Machine-learned estimates follow: all values approximate what the named method would give, and none is a calculation or measurement. Some random noise has been added.

Going by ML-estimated r2SCAN, the minimum segregation energy (interface minus semiconductor interior, at the most favourable site) for substitutional nitrogen at the interface of Y3Ge5 on Si (111) (remark: an idealized interface) should be -0.6 eV.
Note on Re on Si (111) with substitutional germanium at the interface (remark: an idealized interface): interface segregation energy (referenced to the dopant inside the semiconductor, negative if the best interface site attracts it) with ML-estimated r2SCAN is -0.11 eV.
The short answer is that the ML-estimated r2SCAN interfacial segregation energy for arsenic on a host lattice site at the interface of ZrSi2 on Si (110) (remark: an idealized interface) is -1.0 eV.
Result for a-Al0.6Nd0.4O1.5 on Si (001) with phosphorus on a host lattice site at the interface (remark: an idealized interface; a learned potential made the glass), ML-estimated r2SCAN level, solute segregation energy (energy with the dopant at its preferred interface site less that with it in the semiconductor): -0.58 eV.
Based on ML-estimated r2SCAN, the segregation energy (dopant energy at the best interface site minus that inside the semiconductor) for a substitutional germanium atom at an interface site in the Hf3Si2/Si (111) stack (remark: an idealized interface) is estimated at about -0.2 eV.
For interstitial lithium sitting between the Tl film and the SiGe (110) surface (remark: an idealized interface), the ML-estimated r2SCAN interface segregation energy is about -0.6 eV.
For the energy of segregation (dopant at the optimal interface site minus dopant in the semiconductor) for an extra molybdenum atom between lattice sites placed at the Mg-on-Si (001) interface (remark: an idealized interface), the ML-estimated r2SCAN value is -1.5 eV.
The ML-estimated r2SCAN segregation energy (minimum dopant energy over interface sites minus its energy within the semiconductor) for an extra vanadium atom between lattice sites at the Si (111) face beneath a layer of Au (remark: an idealized interface) is -1.8 eV.
The ML-estimated r2SCAN number for the solute segregation energy (energy with the dopant at its preferred interface site less that with it in the semiconductor) of WNi4 (relaxed from COD 1523560) on Ge (111) with interstitial niobium at the interface (remark: an idealized interface) is -3.0 eV.
If ML-estimated r2SCAN is used for nitrogen substituting for Si at the interface between RhSi and Si (110) (remark: an idealized interface), the resulting bulk-to-interface segregation energy is -2.24 eV.
Applied to an extra nickel atom between lattice sites at the interface between Ni2Si and Ge (110) (remark: an idealized interface), ML-estimated r2SCAN gives the interfacial segregation energy as -1.15 eV.
The ML-estimated r2SCAN number for the segregation energy per dopant atom of the Bi_Si substitutional defect at the SiGe (001) face beneath a layer of Sr5Ge3 (remark: an idealized interface) is -0.6 eV.
If ML-estimated r2SCAN is used for substitutional magnesium at the interface that Si (001) forms with a-Sc0.8Y0.2O1.5 (remark: an idealized interface; a learned potential made the glass), the resulting interface segregation energy (referenced to the dopant inside the semiconductor, negative if the best interface site attracts it) is -1.86 eV.
The ML-estimated r2SCAN value of the segregation energy (best interface site versus semiconductor bulk, negative values favour pile-up) for one antimony atom in place of a host Si atom sitting between the HfN film and the Si (111) surface (remark: an idealized interface) is -0.51 eV.
ML-estimated r2SCAN predicts the interfacial dopant segregation energy for a substitutional magnesium atom at the LaSn3/Si (110) interface (remark: an idealized interface) to be -3.7 eV.
